| Formula | Space group | Case | Method | Remark | Result |
|---|---|---|---|---|---|
| BeAl₁₀O₁₆ | R3m | - | ML-DFT-r2SCAN | - | CBM effective mass 0.44 m_0 |
| Tc₃Ru/a-Al₂O₃ gate stack, interfacial oxygen 2 nm⁻² | - | - | ML-DFT-r2SCAN | a learned potential made the glass; this method failed a lab check | effective work function 4.53 eV |
| K2Ge4Pt4Se9S | P3 | - | ML-DFT-r2SCAN | without LO-TO splitting | maximum zone-center phonon frequency (no LO-TO splitting) 359 cm^-1 |
| rubidium triiodide (RbI₃) | Pnma | O at the I position | ML-r2SCAN+rVV10 with HSE06 band edges | further charges may be stable | trap level Et − Ev (+/0) 0.77 eV |